Estimated by a model fitted to DFT

- o-hafnium(IV) oxide [Pca2₁], defect pair of a substitutional cadmium impurity at the hafnium site and an oxygen vacancy defect: ML-estimated hybrid DFT (HSE06) (remark: shallow levels aren't counted) (2−/4−) thermodynamic transition level above the valence band edge 5.68 eV
- θ-aluminum(III) oxide, defect pair of a substitutional beryllium impurity at the aluminum site and a substitutional phosphorus impurity at the aluminum site: estimated hybrid DFT (HSE06) E_bind (energy released on pairing) for (Be_Al–P_Al)³⁻ from Be_Al⁻ + P_Al²⁻ -0.55 eV
- 4H-carborundum, defect pair of a substitutional vanadium impurity at the silicon site and a silicon self-interstitial: ML-estimated hybrid DFT (HSE06) (remark: shallow levels aren't counted) (0/−) thermodynamic transition level above the valence band edge 2.49 eV